{"formula": "In0.8125Ga0.1875As0.8125Sb0.1875/indium arsenide on InAs(110)", "xc": "ML-HSE06 with spin–orbit coupling", "remark": "this method failed a lab check", "valence band step from the second layer to the first layer [eV]": 0.19}
{"formula": "aluminum phosphide/Al0.0625Ga0.9375As on GaAs0.75P0.25(001)", "xc": "ML-HSE06 with spin–orbit coupling", "remark": "this method failed a lab check", "valence band step from the second layer to the first layer [eV]": -1.00}
{"formula": "In0.0625Al0.625Ga0.3125P/gallium arsenide on In0.1875Al0.8125P(001)", "xc": "ML-HSE06 with spin–orbit coupling", "remark": "this method failed a lab check", "valence band step from the second layer to the first layer [eV]": -0.92}
{"formula": "Al0.75Ga0.25Sb/cadmium selenide on InP(001)", "xc": "ML-HSE06 with spin–orbit coupling", "remark": "this method failed a lab check", "valence band step from the second layer to the first layer [eV]": 1.38}
{"formula": "In0.5Ga0.5P/Al0.5625Ga0.4375As0.75P0.25 on GaAs(110)", "xc": "ML-HSE06 with spin–orbit coupling", "remark": "this method failed a lab check", "valence band step from the second layer to the first layer [eV]": -0.07}
{"formula": "Al0.4375Ga0.5625P0.8125Sb0.1875/In0.5Al0.5As0.0625P0.9375 on InP(001)", "xc": "ML-HSE06 with spin–orbit coupling", "remark": "this method failed a lab check", "valence band step from the second layer to the first layer [eV]": 0.50}
{"formula": "AlAs0.5P0.5/ZnS0.375Se0.625 on GaAs(110)", "xc": "ML-HSE06 with spin–orbit coupling", "remark": "this method failed a lab check", "valence band step from the second layer to the first layer [eV]": 0.50}
{"formula": "In0.875Ga0.125As0.75P0.25/Zn0.75Mg0.25Se on Ge(110)", "xc": "ML-HSE06 with spin–orbit coupling", "remark": "this method failed a lab check", "valence band step from the second layer to the first layer [eV]": 1.34}
{"formula": "germanium/Si0.6875Ge0.21875Sn0.09375 on Si(001)", "xc": "ML-HSE06 with spin–orbit coupling", "remark": "this method failed a lab check", "valence band step from the second layer to the first layer [eV]": 0.48}
{"formula": "In0.75Ga0.25As/Al0.25Ga0.75P0.5Sb0.5 on GaAs(001)", "xc": "ML-HSE06 with spin–orbit coupling", "remark": "this method failed a lab check", "valence band step from the second layer to the first layer [eV]": -0.04}
{"formula": "Si0.46875Ge0.53125/Si0.25Ge0.75 on Si0.875Sn0.125(110)", "xc": "ML-HSE06 with spin–orbit coupling", "remark": "this method failed a lab check", "valence band step from the second layer to the first layer [eV]": -0.18}
{"formula": "ZnS0.4375Se0.4375Te0.125/In0.125Ga0.875As0.25Sb0.75 on In0.0625Ga0.9375Sb(001)", "xc": "ML-HSE06 with spin–orbit coupling", "remark": "this method failed a lab check", "valence band step from the second layer to the first layer [eV]": -0.99}